Machine-learning estimates, not calculations

With estimated r2SCAN+rVV10, we obtain for a LaAlO$_3$ (10-14) [R-3c]/BaPbO$_3$ (100) [Imma] junction a work of separation of 1.75 J/m².
With estimated r2SCAN+rVV10, we obtain for a LaMg$_3$ (111) [Fm-3m]/Ti$_6$O (10-10) [P-31c] junction a work of separation of 3.01 J/m².
Calculations on a ScS (100) [Fm-3m]/YSi$_2$ (10-11) [P6/mmm] junction with estimated r2SCAN+rVV10 yield a work of separation of 0.92 J/m².
Calculations on a MgAg (100) [Pm-3m]/TaN (11-20) [P-62m] junction with estimated r2SCAN+rVV10 yield a work of separation of 2.34 J/m².
With estimated r2SCAN+rVV10, we obtain for Ti (0001) on top of KBr (110) (remark: this method failed a lab check: a work of adhesion's change between two substrates) a work of separation of 0.68 J/m².
With estimated r2SCAN+rVV10, we obtain for Tl(0001) on SrVO3(110) (cubic perovskite structure) (remark: this method has passed no lab check, and failed one on pairs that react) a work of separation of 0.53 J/m².
With estimated r2SCAN+rVV10, we obtain for Fm-3m Pd(110) on Pbam Ru5Si3(100) a work of separation of 4.36 J/m².
With estimated r2SCAN+rVV10, we obtain for Pb (001) on top of MoSi$_2$ (110) (remark: this method has passed no lab check, and failed one on pairs that react) a work of separation of 1.4 J/m².
With estimated r2SCAN+rVV10, we obtain for P-6m2 LiPd(10-10) on R-3m RbHoSe2(10-14) (remark: this method failed a lab check: work of separation) a work of separation of 1.2 J/m².
Calculations on an Ar (111) [Fm-3m]/SrCaSi (001) [Pnma] junction with estimated r2SCAN+rVV10 yield a work of separation of 0.14 J/m².
Calculations on a WP$_2$ (010) [Cmc2$_1$]/Cu (110) [Fm-3m] junction with estimated r2SCAN+rVV10 yield a work of separation of 2.23 J/m².
With estimated r2SCAN+rVV10, we obtain for Fd-3m LaPt2(110) on P4/mmm CoPt(001) a work of separation of 3.61 J/m².
Calculations on a RbI (110) [Fm-3m]/GdAlO$_3$ (001) [Pnma] junction with estimated r2SCAN+rVV10 yield a work of separation of 0.36 J/m².
With estimated r2SCAN+rVV10, we obtain for I4/m Hf5Te4(110) on Fm-3m BaF2(110) (remark: this method failed a lab check: work of separation) a work of separation of 0.7 J/m².
With estimated r2SCAN+rVV10, we obtain for an Au (110) [Fm-3m]/Sr$_2$NI (0001) [R-3m] junction (remark: this method failed a lab check: work of separation) a work of separation of 0.4 J/m².
Calculations on R-3m PtTe(0001) on Pnma SrCaGe(001) with estimated r2SCAN+rVV10 (remark: this method failed a lab check: work of separation) yield a work of separation of 0.96 J/m².